Estimates from a network trained on simulations for known or invented materials.

Calculations on Ho6 Mg1 Pt9 Se36 Ti3 (P$\bar{3}$m1, #164) with ML-r²SCAN+rVV10 yield a plasma energy ħω_p of 1.10 eV. Calculations on LaIr6Ge3Si (P-6m2) with ML-DFT-r2SCAN yield a plasma energy ħω_p of 3.06 eV. With ML-DFT-r2SCAN, we obtain for Al1 Co1 Mo2 Ni3 W3 (R$\bar{3}$m, #166) a plasma energy ħω_p of 2.61 eV. Calculations on ZnAg8Sn2 (C2/m) with ML-DFT-r2SCAN yield a plasma energy ħω_p of 6.11 eV. Calculations on Ta6Te2S (P4/nmm) with ML-DFT-r2SCAN yield a plasma energy ħω_p of 2.82 eV. Calculations on YbNiAs2 (Cmcm) with ML-DFT-r2SCAN yield a plasma energy ħω_p of 3.59 eV. With ML-DFT-r2SCAN, we obtain for Ca8 Tb1 Y1 Zr8 (I4/mmm, #139) a plasma energy ħω_p of 2.03 eV. With ML-DFT-r2SCAN, we obtain for Ag3 Ba1 Mg1 (P6$_3$/mmc, #194) a plasma energy ħω_p of 4.28 eV. Calculations on Al4 Ir2 La1 Pd1 (R$\bar{3}$m, #166) with ML-DFT-r2SCAN yield a plasma energy ħω_p of 4.26 eV. Calculations on Al4 Ir3 Rh1 Ti1 Y2 (P1, #1) with ML-DFT-r2SCAN yield a plasma energy ħω_p of 2.93 eV. With ML-DFT-r2SCAN, we obtain for La1 S3 Zr1 (P$\bar{6}$c2, #188) a plasma energy ħω_p of 2.30 eV. Calculations on Nb3AlPd8Rh12 (P4/m) with ML-DFT-r2SCAN yield a plasma energy ħω_p of 3.62 eV. With ML-DFT-r2SCAN, we obtain for Ca1 Hf3 N5 Sc1 (C2/m, #12) a plasma energy ħω_p of 5.07 eV. With ML-DFT-r2SCAN, we obtain for Ga1 Mg1 Mn4 (P4/mmm, #123) a plasma energy ħω_p of 3.50 eV. With ML-DFT-r2SCAN, we obtain for Co2Si8Ru3 (R3) a plasma energy ħω_p of 2.31 eV. With ML-DFT-r2SCAN, we obtain for Al5 Cu3 La1 (Cmcm, #63) a plasma energy ħω_p of 3.80 eV. With ML-DFT-r2SCAN, we obtain for Ir2 Mg1 Pt1 Zr4 (R$\bar{3}$m, #166) a plasma energy ħω_p of 3.44 eV. With ML-DFT-r2SCAN, we obtain for Sr3In4Ge4 (Immm) a plasma energy ħω_p of 3.60 eV. Calculations on PdPt2Au (P4/nmm) with ML-DFT-r2SCAN yield a plasma energy ħω_p of 6.15 eV. With ML-r²SCAN, from the Fermi surface, we obtain for Al8 Th1 Zn4 (I4/mmm, #139) an average plasma frequency ω$_p$ of 5.75 eV. With ML-DFT-r2SCAN, we obtain for Al4 Ba7 Si9 (Fmm2, #42) a plasma energy ħω_p of 1.71 eV. Calculations on ZnAg2Co9 (P4/mmm) with ML-DFT-r2SCAN yield a plasma energy ħω_p of 5.90 eV. With ML-DFT-r2SCAN, we obtain for Ge6 Hf1 Mn4 (Fmm2, #42) a plasma energy ħω_p of 1.75 eV. Calculations on As1 In2 Pt8 (P4/mmm, #123) with ML-DFT-r2SCAN yield a plasma energy ħω_p of 3.21 eV.